Machine-learning estimates, not calculations

wurtzite GaN in P63mc, interstitial Ga next to interstitial K by estimated HSE (remark: shallow levels aren't counted) => charge-state transition level (0/2+) referenced to the VBM 2.98 eV
bixbyite indium(III) oxide in Ia-3, cubic, complex formed by In-site B and In-site Ta (BIn–TaIn) by ML-HSE (remark: shallow levels aren't counted) => charge-state transition level (2+/3+) referenced to the VBM 0.13 eV
4H-SiC in P63mc, B on Si's site next to interstitial F by ML-HSE (remark: shallow levels aren't counted) => charge-state transition level (2-/0) referenced to the VBM 2.16 eV
HZO (HfZrO4) in Pc, monoclinic, complex formed by Hf-site Cd and Zr-site Y (CdHf–YZr), ordered alloy phase by estimated HSE (remark: shallow levels aren't counted) => charge-state transition level (1-/0) referenced to the VBM 0.86 eV
α-quartz silicon dioxide in P3_221, trigonal, complex formed by Si-site Na and Si-site Sn (NaSi–SnSi) by ML-HSE (remark: shallow levels aren't counted) => charge-state transition level (1-/0) referenced to the VBM 1.84 eV
anatase titania in I4_1/amd, tetragonal, complex formed by Ti-site Mg and Ti-site Na (MgTi–NaTi) by ML-HSE (remark: shallow levels aren't counted) => charge-state transition level (1-/0) referenced to the VBM 1.15 eV
wurtzite aluminum nitride in P6_3mc, hexagonal, complex formed by Al-site Li and a Cl interstitial (Li_Al–Cl_i) by ML-predicted HSE (remark: shallow levels aren't counted) => charge-state transition level (1+/2+) referenced to the VBM 0.11 eV
diamond-cubic germanium in Fd-3m, cubic, complex formed by a substitutional S atom and a substitutional Se atom (SGe–SeGe) by ML-estimated HSE (remark: shallow levels aren't counted) => charge-state transition level (0/2+) referenced to the VBM 0.66 eV
beta-Ga2O3 in C2/m, Cu on Ga's site next to interstitial Li by surrogate HSE (remark: shallow levels aren't counted) => charge-state transition level (1-/0) referenced to the VBM 2.21 eV
monoclinic HfO2 in P21/c, interstitial Ni next to interstitial O by surrogate HSE (remark: shallow levels aren't counted) => charge-state transition level (2-/1-) referenced to the VBM 3.76 eV
IGZO (InGaZnO4) in P2/m, monoclinic, complex formed by Ga-site Sn and Zn-site Sn (SnGa–SnZn), ordered alloy phase by surrogate HSE (remark: shallow levels aren't counted) => charge-state transition level (1+/2+) referenced to the VBM 2.86 eV
cubic yttria in Ia-3, cubic, complex formed by Y-site W and an O vacancy (WY–VO) by ML-HSE (remark: shallow levels aren't counted) => charge-state transition level (2+/3+) referenced to the VBM 2.77 eV
diamond cubic silicon in Fd-3m, cubic, complex formed by a substitutional Pd atom and a substitutional Te atom (PdSi–TeSi) by ML-predicted HSE (remark: shallow levels aren't counted) => charge-state transition level (1+/2+) referenced to the VBM 0.25 eV
fluorite calcium fluoride, complex formed by F-site S and Ca-site Zr (SF–ZrCa) by estimated HSE (remark: shallow levels aren't counted) => charge-state transition level (1+/2+) referenced to the VBM 3.09 eV
HfSiO4 in I41/amd, As on Si's site next to Ge on Si's site by ML-predicted HSE (remark: shallow levels aren't counted) => charge-state transition level (5-/3-) referenced to the VBM 7.14 eV
alpha-quartz GeO2 in P3121, La on Ge's site next to interstitial O by estimated HSE (remark: shallow levels aren't counted) => charge-state transition level (3-/1-) referenced to the VBM 4.53 eV
wurtzite beryllia, complex formed by Be-site Hf and a Be vacancy (HfBe–VBe) by surrogate HSE (remark: shallow levels aren't counted) => charge-state transition level (1+/2+) referenced to the VBM 0.75 eV
sinoite (disilicon dinitride oxide), complex formed by Si-site As and Si-site In (AsSi–InSi) by estimated HSE (remark: shallow levels aren't counted) => charge-state transition level (2-/0) referenced to the VBM 4.5 eV
cubic cadmium telluride, complex formed by Cd-site Al and a Te vacancy (AlCd–VTe) by estimated HSE (remark: shallow levels aren't counted) => charge-state transition level (1+/3+) referenced to the VBM 0.79 eV
MgO in Fm-3m, Re on Mg's site next to interstitial Mg by ML-predicted HSE (remark: shallow levels aren't counted) => charge-state transition level (3+/4+) referenced to the VBM 2.61 eV
monoclinic zirconium dioxide in P2_1/c, monoclinic, complex formed by O-site C and a Na interstitial (C_O–Na_i) by surrogate HSE (remark: shallow levels aren't counted) => charge-state transition level (4+/5+) referenced to the VBM 2.71 eV
hexagonal La2O3 in P-3m1, Ga on La's site next to Se on O's site by estimated HSE (remark: shallow levels aren't counted) => charge-state transition level (2+/4+) referenced to the VBM 1.21 eV
zinc-blende ZnS, complex formed by Zn-site Ti and a S vacancy (TiZn–VS) by ML-estimated HSE (remark: shallow levels aren't counted) => charge-state transition level (1+/2+) referenced to the VBM 1.25 eV
h-BN in P63/mmc, Mo on B's site next to interstitial K by surrogate HSE (remark: shallow levels aren't counted) => charge-state transition level (0/1+) referenced to the VBM 3.29 eV
diamond (carbon), complex formed by a substitutional Bi atom and a Li interstitial (Bi_C–Li_i) by ML-estimated HSE (remark: shallow levels aren't counted) => charge-state transition level (0/1+) referenced to the VBM 2.37 eV
α-aluminum oxide, complex formed by Al-site In and Al-site Zn (InAl–ZnAl) by ML-HSE (remark: shallow levels aren't counted) => charge-state transition level (1-/0) referenced to the VBM 1.07 eV
molybdenite (molybdenum disulphide) in P6_3/mmc, hexagonal, complex formed by Mo-site Ca and S-site N (CaMo–NS) by ML-HSE (remark: shallow levels aren't counted) => charge-state transition level (1-/0) referenced to the VBM 0.25 eV
zinc-blende aluminum arsenide, complex formed by Al-site Hf and As-site O (HfAl–OAs) by surrogate HSE (remark: shallow levels aren't counted) => charge-state transition level (1-/0) referenced to the VBM 2.05 eV